Output of a DFT surrogate.

## monoclinic RuAsSe (space group P21/c, No. 14), N_Se
ML-DD-RSH-CAM results
remark: further charges may be stable
ε(1+/0) − Ev: 0.26 eV